Machine-learning estimates, not calculations

compound & space group & system & theory & result \\
\hline
CaF2 & Fm-3m & N at an interstitial site adjacent to a single Ga atom replacing Ca & ML-HSE06 & energy released by the reaction Ga_Ca(+1) + N_i(0) → Ga_Ca–N_i(+1) 0.61 eV \\
polar orthorhombic HfO2 & - & Cd at a site normally held by Hf next to W occupying one Hf site & ML-predicted HSE06 & fixed-charge binding energy for Cd_Hf(-2) + W_Hf(+2) → Cd_Hf–W_Hf(0) 1.01 eV \\
α-Al2O3 & - & boron substituting for aluminum paired with indium substituting for aluminum & ML-predicted HSE06 & binding energy (positive if they attract) (B_Al(0) + In_Al(0) → B_Al–In_Al(0)) 0.31 eV \\
wurtzite GaN & P63mc & K_i defect and one Cd atom in place of a host Ga atom side by side & ML-estimated HSE06 & neutral binding energy 3.37 eV \\
HfZrO4 & Pc & Fe substituting for Hf directly beside a vacancy on the O sublattice, an ordered alloy & ML-HSE06 & association energy for Fe_Hf(-1) + v_O(+2) → Fe_Hf–v_O(+1) 0.89 eV \\
ZrSiO4 & I41/amd & nearest-neighbor pair of substitutional zinc on the zirconium sublattice and titanium in place of one silicon atom & ML-HSE06 & binding energy for Ti_Si(0) + Zn_Zr(-2) → Ti_Si–Zn_Zr(-2) 0.37 eV \\
germanium & - & extra Mn atom between lattice sites and P at a site normally held by Ge on neighbouring sites & estimated HSE06 & binding energy with the Fermi level at the conduction band's bottom 0.3 eV \\
InGaZnO4 & P2/m & single Al atom replacing Zn and Sr on the Ga sublattice side by side, an ordered alloy & ML-HSE06 & pair binding energy (Al_Zn(+1) + Sr_Ga(-1) → Al_Zn–Sr_Ga(0)) 0.43 eV \\
β-Ga2O3 & - & Fe at a site normally held by Ga as a nearest neighbour of Mo at a site normally held by Ga & ML-estimated HSE06 & binding energy, neutral complex from neutral partners 0.1 eV \\
wurtzite AlN & - & extra N atom between lattice sites immediately neighbouring an extra H atom between lattice sites & surrogate HSE06 & binding energy (positive if they attract) (between neutral defects) 3.86 eV \\
cubic BN & - & tungsten in place of one boron atom paired with a vacant nitrogen site & surrogate HSE06 & charge-conserving binding energy for W_B(+2) + v_N(+1) → W_B–v_N(+3) 0.87 eV \\
zinc-blende CdTe & - & interstitial Mn and a single Cd vacancy side by side & ML-estimated HSE06 & pair binding energy for a Fermi level at the conduction band's bottom 0.81 eV \\
cubic Y2O3 & Ia-3 & nearest-neighbor pair of P substituting for O and Ca in place of one Y atom & ML-estimated HSE06 & binding energy (positive if they attract) (Ca_Y(-1) + P_O(+7) → Ca_Y–P_O(+6)) 2.68 eV \\
CuAu-I ordered InGaAs2 & P-4m2 & complex of Be in place of one Ga atom and substitutional Fe on the In sublattice, an ordered alloy & ML-estimated HSE06 & neutral binding energy 0.13 eV \\
A-type La2O3 & - & complex of a single Cu interstitial and the Cr interstitial at nearest-neighbour separation & ML-estimated HSE06 & binding energy for Cr_i(-1) + Cu_i(-1) → Cr_i–Cu_i(-2) 0.52 eV \\
bixbyite In2O3 & Ia-3 & interstitial Fe atom adjacent to the Ga_In substitutional defect & ML-predicted HSE06 & binding energy with pair and constituents neutral 0.29 eV \\
2H-MoS2 & P63/mmc & complex of one Li atom in place of a host Mo atom and an extra Mn atom between lattice sites at nearest-neighbour separation & ML-predicted HSE06 & complex binding energy with E_F at the valence band's top 1.93 eV \\
bixbyite Sc2O3 & - & F on O's site next to Se on O's site & ML-predicted HSE06 & binding energy with pair and constituents neutral 0.38 eV \\
MgO & Fm-3m & one Y atom in place of a host Mg atom adjacent to Ge on the Mg sublattice & ML-predicted HSE06 & binding energy of the pair in charge state -1 1.32 eV \\
β-Si3N4 & - & interstitial lithium beside a strontium atom occupying a silicon site & ML-HSE06 & binding energy (positive if they attract) (Sr_Si(+1) + Li_i(+1) → Sr_Si–Li_i(+2)) 0.27 eV \\
zinc-blende GaAs & F-43m & interstitial Na atom and Mg occupying one Ga site on neighbouring sites & surrogate HSE06 & fixed-charge binding energy for Mg_Ga(-1) + Na_i(+1) → Mg_Ga–Na_i(0) 0.39 eV \\
silicon & - & Te at a Si site beside Mo in place of one Si atom & surrogate HSE06 & binding energy evaluated at the valence band's top -0.28 eV \\
rutile SnO2 & P42/mnm & F-on-O substitution as a nearest neighbour of a single Ni interstitial & ML-predicted HSE06 & binding energy, neutral complex from neutral partners 0.27 eV \\
bulk 2H-WSe2 & - & Fe-on-W substitution with one Ta atom in place of a host W atom as its nearest neighbour & estimated HSE06 & binding energy, neutral complex from neutral partners 0.13 eV \\